Estimated by a model fitted to DFT

crystal & theory & remark & result \\
\hline
Mo$_{5}$Ge$_{3}$(110)/NbGe$_{2}$(0001) & ML-predicted r²SCAN+rVV10 & - & separation work 3.61 J m-2 \\
Pt(001)/CoSi$_{2}$(111) stack & ML-predicted r²SCAN+rVV10 & this method has passed no lab check, and failed one on pairs that react & ideal work of separation (W$_{sep}$) 4.58 J m-2 \\
Fd-3m LaMg2(110) on Fm-3m ZrO2(110) & ML-predicted r²SCAN+rVV10 & this method failed a lab check: work of separation & separation work 1.98 J m-2 \\
P63/mmc PtSn(10-10) on Pnma BaCu2Se2(100) & ML-predicted r²SCAN+rVV10 & this method failed a lab check: work of separation & separation work 1.46 J m-2 \\
Rb$_{2}$S(110)/Na$_{2}$Se(110) & ML-predicted r²SCAN+rVV10 & - & separation work 0.38 J m-2 \\
Ge(110)/Gd$_{2}$Ti$_{2}$O$_{7}$(110) & ML-predicted r²SCAN+rVV10 & - & separation work 0.75 J m-2 \\
SiC$_{2}$N$_{4}$(110)/SiGe(110) & ML-predicted r²SCAN+rVV10 & - & separation work 0.88 J m-2 \\
Li(110)/RuO$_{2}$(110) & ML-predicted r²SCAN+rVV10 & - & separation work 3.47 J m-2 \\